Estimates from a network trained on simulations for possibly hypothetical materials (not first-principles results):

We ran ML-r2SCAN on Co3FeAl3Ge2 (space group P-62m) and found that its ν is 0.273.
When Ti3VAu2 (space group P4/mmm, No. 123) is calculated with ML-r2SCAN, the ν is 0.361.
We ran ML-r2SCAN on Ni5Zn2C3 (space group P-62c, No. 190) and found that its ν is 0.343.
When Rb16Au4Br3ClO4 (space group Imma, No. 74) is calculated with ML-r2SCAN, the ν is 0.293.
When Sc3Hf2Zn3 (space group Immm, No. 71) is calculated with ML-r2SCAN, the ν is 0.266.
When Sr3CaHfIr4O14 (space group Pm) is calculated with ML-r2SCAN, the ν is 0.326.
When Zn6VH16 (space group Fm-3m) is calculated with ML-r2SCAN, the ν is 0.337.
We ran ML-r2SCAN on RbPtTeO6 (space group P312, No. 149) and found that its ν is 0.311.